Estimates, from a fitted model

Columns: ML-estimated band gap [eV]; ML-estimated electronic permittivity; ML-estimated rigidity [GPa]; ML-estimated melting point [kelvins]
Na0.3Li0.45NiN2 = 0.96, 7.5, 49.0, 1100
Cu<sub>0.18</sub>Hf<sub>0.99</sub>Zr<sub>0.01</sub>Se<sub>2</sub> = 0.77, 10.0, 28.4, 1700
Ge<sub>0.1</sub>Al<sub>0.9</sub>N = 5.41, 4.22, 123, 2300
BaCd<sub>2</sub>GeS<sub>2</sub>O<sub>2</sub> = 2.57, 5.4, 25.0, 1300
K2Ba3Dy6Ga2Se16 = 2.05, 6.0, 24.2, 1500
TaHgN<sub>2</sub> = 1.31, 10.0, 60, 1500
Na<sub>2</sub>Nb<sub>4</sub>Mo<sub>4</sub>O<sub>19</sub> = 1.55, 5.8, 71, 1600
tetragonal Tb<sub>2</sub>Be<sub>2</sub>GeO<sub>7</sub> (P-42<sub>1</sub>m, #113) = 5.76, 3.40, 83, 2000
ScV2BiO8 = 2.50, 5.2, 39.5, 1500
K3Al0.4In1.6As3 = 1.14, 7.0, 12.2, 1000
NaH<sub>2</sub>BrO = 5.78, 2.53, 10.8, 580
RbNi<sub>3</sub>I<sub>7</sub> = 1.76, 4.97, 7.7, 830
Sr<sub>3</sub>P<sub>2</sub>S<sub>9</sub> = 3.47, 4.53, 17.1, 1200
Na<sub>2</sub>Ge<sub>0.02</sub>Si<sub>0.98</sub>TeO<sub>6</sub> = 4.46, 2.79, 48.8, 1400
NaGe<sub>3</sub>As<sub>3</sub> = 1.64, 10.3, 15.5, 790
RbYTe6P2 = 1.29, 7.4, 9.0, 980
trigonal S<sub>0.75</sub>Se<sub>0.25</sub> (P3<sub>1</sub>21, #152) = 2.34, 5.7, 7.8, 400
Ge1.8Cu0.3Se2.7 = 1.34, 10.0, 16.2, 810
Dy3Tm4Sc3O15 = 5.39, 3.87, 81, 2400
SnBi<sub>1.5</sub>Sb<sub>0.5</sub>Se<sub>4</sub> = 0.46, 21.8, 20.4, 940
Sr3Se2.85S0.15IO8 = 4.09, 3.41, 23.4, 1200
Be<sub>0.73</sub>Mg<sub>0.27</sub>S = 4.52, 4.65, 45.2, 1900
Cs<sub>2</sub>TiCu<sub>2</sub>S<sub>4</sub> = 2.29, 5.1, 20.4, 1400
Ba2GeO4 = 5.10, 3.43, 34.3, 1900